Properties predicted by machine learning for real and hypothetical materials

formula, space group, case, method, remark, result
sodium thiophosphate (Na3PS4), #31, "V_Na^× defect, under sodium-rich conditions", ML-r²SCAN, -, formation energy 3.5 eV
"B–W–O glass (17.3 at.% B, 14.2 at.% W and 68.5 at.% O)", -, -, ML-r2SCAN+rVV10, a learned potential made the glass, formation energy -2.3 eV/atom
barium zincate (BaZnO2), #152, Sc_Zn defect, ML-HSE06, further charges may be stable, transition level above valence band (+1/0) 3.9 eV
"C2/c BeP2(110) on P63/mmc Ru(10-11), fit 4", -, -, ML-r2SCAN+rVV10, this method failed a lab check, work of separation 3.5 J/m²
P-4m2 AlInAs2 (001) [zincblende (100)] with a Pm-3m NdCd (111) overlayer, -, -, ML-r2SCAN+rVV10, this method failed a lab check, work of separation 2.1 J/m²
In7GeV8O28, #1, -, ML-r2SCAN+U, -, mean electron effective mass 5 electron masses
ZnIr2S4, #227, "V_S^× defect, under sulfur-rich conditions", ML-r2SCAN+rVV10, -, formation energy 3.2 eV
bcc tungsten, -, dilute Fe dopant, ML-r²SCAN, -, heat of solution from its element 1.0 eV
FeZr on amorphous HfSiO4, -, -, ML-r²SCAN, a learned potential made the glass; this method failed a lab check, effective work function 3.9 eV
"Ge–Mg–La–O–N glass (28.2 at.% Ge, 8.1 at.% Mg, 4 at.% La, 38.2 at.% O and 21.5 at.% N)", -, -, an ML model of a learned potential, -, density 4.2 g/cm³
As4O3N6, #11, -, ML-r2SCAN+rVV10, -, mean electron effective mass 1.1 electron masses
amorphous SiO2/HfO2 stack with an oxide layer whose cations are 75% cerium and 25% beryllium, -, -, ML-r²SCAN, a learned potential made the glass; this method failed a lab check; the HfO2 is largely crystalline, threshold shift -0.42 V
Ta2AlB4, Cmcm, -, ML-PBEsol, -, resistivity at 300 K 17 μΩ cm
Ta12TeO33(110) slab, #5, -, ML-r2SCAN+rVV10, -, surface energy 1.3 J/m²
aluminum fluoride (AlF3), #167, Fe_Al defect, ML-HSE06, further charges may be stable, transition level above valence band (+1/0) 1.9 eV
film of PdSn on H-terminated diamond (111), -, -, ML-r2SCAN with HSE06 band edges, this method failed a lab check, electron barrier 4.8 eV
SiP8, P-1, -, ML-r2SCAN+rVV10, -, shear modulus 21 GPa
Zn3WN4, #31, W_Zn defect, ML-r2SCAN with HSE06 band edges, further charges may be stable, transition level above valence band (+1/0) 2.7 eV
HoBi, Pm-3m, -, "ML-r2SCAN, quasi-harmonic to first order", -, mean linear thermal expansion at 300 K by r2SCAN 18 10⁻⁶/K
Sr2AgHgSbBr4, #15, -, ML-HSE06, -, predicted band gap 1.3 eV
HfCoNi4, #216, -, "an ML model of the bands' velocities (r2SCAN, with PBEsol's spin-orbit correction)", -, plasma energy in r2SCAN 2.9 eV
VHPdSO6, #6, N_O defect, ML-r2SCAN+rVV10 with HSE06 band edges, further charges may be stable, transition level above valence band (+1/0) 0.4 eV
I4/mmm VNi3 (112) with a P63/mcm Zr5Al3C (10-10) overlayer, -, -, ML-r2SCAN+rVV10, this method failed a lab check, work of separation 4.2 J/m²
cubic perovskite sodium magnesium fluoride, -, "F_i defect, at the allowed chemical potentials that minimize its formation energy", ML-r2SCAN with HSE06 band edges, further charges may be stable, formation energy with Fermi level in mid gap 0.2 eV